Estimates, from a fitted model

# ML-estimated bandgap [electron-volts]
Ag4TlSe4 is 0.77
Y0.3Sc0.7N is 1.34
SrGd2Mo2.5Pb0.5O10 is 1.54
CuScY2RbS6 is 1.70
Cs2Na0.97Li0.03YI6 is 3.90
GaO is 3.39
PbBiO2I0.9Br0.1 is 2.36
Au5Zr2Mg10O15F13 is 2.99
BaLiC3N3 is 5.69
NiY4LiO8 is 2.66
Cu2Cd0.99Zn0.01GeSe4 is 1.24
Lu0.42Pr0.58VO4 is 3.41
Sc3NaTe5 is 0.80
W2S3O15 is 3.97
AlNaTe2O6 is 4.42
CoFe2O3 is 2.14